Estimated by a model fitted to DFT

| Compound | Functional | Remark | Work of separation W_sep [J/m^2] |
|---|---|---|---|
| film of fcc Pt(110) on rhombohedral InGaZnO4(11-20) | ML-predicted r2SCAN+rVV10 | this method failed a lab check: work of separation | 2.08 |
| film of cubic RbAu(100) on tetragonal InGaAs2(001) [zincblende (100)] | ML-predicted r2SCAN+rVV10 | - | 0.98 |
| film of cubic La(111) on fcc Au(110) | ML-predicted r2SCAN+rVV10 | - | 3.36 |
| Sn(100) on TiC(001) (rock salt structure) | ML-predicted r2SCAN+rVV10 | this method has passed no lab check, and failed one on pairs that react | 1.23 |